| crystal | space group | case | theory | remark | result |
|---|---|---|---|---|---|
| VZnBiTe3I | #134 | Te vacancy, Δμ at the growth limit of lowest defect ΔHf | ML-r2SCAN with HSE06 band edges | further charges may be stable | defect formation enthalpy with the Fermi energy at midgap 1.9 eV |
| hexagonal ZnS(10-10) [4H polytype]/Ca4Sb2O(001) junction | - | - | ML-r2SCAN+rVV10 with HSE06 band edges | - | ΔEv (ZnS relative to Ca4Sb2O) -1.9 eV |
| PdBi2–InSe monolayer interface | - | - | ML-r2SCAN+rVV10 | - | unrelaxed separation energy per unit area 0.3 J/m² |
| a-(ZrO2)0.944(Nb2O5)0.026(TiO2)0.031 | - | - | ML-r2SCAN+rVV10 | a learned potential made the glass | E-modulus 138 GPa |
| Cs2V3Cl9 | #12 | (1 1 0) face | ML-r²SCAN | - | valence band maximum below the vacuum level 4.8 eV |
| amorphous Ga44Se33P23 | - | - | ML-r2SCAN+rVV10 | a learned potential made the glass | E-modulus 59 GPa |
| La(001) on β-gallia-structured Ga2O3(100) | - | - | ML-r2SCAN+rVV10 | this method failed a lab check | interface separation energy 1.8 J/m² |
| Sc3CeO2 | #15 | - | ML-r²SCAN | - | room-temperature resistivity 107 uOhm cm |
| PtTe–SnS2 monolayer interface | - | - | ML-r2SCAN+rVV10 with HSE06 band edges | this method failed a lab check | electron Schottky barrier 0.3 eV |
| Al27Te21As8P5 | #20 | - | ML-r²SCAN | - | electronic contribution to the dielectric constant from r2SCAN 7.6 |
| Fr2Ag2Ta2S6 | #12 | - | ML-HSE | - | predicted Eg 1.6 eV |
| Sn2NbO4 | #84 | (1 2 1) face, from the bulk band edges | ML-HSE | - | valence band maximum below the vacuum level 5.1 eV |